Estimates from a network trained on simulations (not calculations)

| compound | space group | theory | remark | highest Γ-point phonon frequency [cm-1] |
|---|---|---|---|---|
| LiCaPO4 | P6_3 | ML-DFT (r2SCAN) | without LO-TO splitting | 1121 |
| K10Tb7Te14AsSe4 | P-42_1m | ML-r2SCAN+rVV10 | without LO-TO splitting | 206 |
| SrPtTeO6 | P312 | ML-DFT (r2SCAN) | without LO-TO splitting | 674 |
| NiH10C4NCl2O | C2/c | ML-r2SCAN+rVV10 | without LO-TO splitting | 3447 |
| NaScSnSe4 | Imma | ML-r2SCAN+rVV10 | without LO-TO splitting | 275 |
| RbH2PO4 | P2_1/c | ML-DFT (r2SCAN) | without LO-TO splitting | 2948 |
| Cs3GdO3 | P2_1/c | ML-r2SCAN+rVV10 | without LO-TO splitting | 546 |
| Re3Se4S2 | P-6m2 | ML-r2SCAN+rVV10 | without LO-TO splitting | 427 |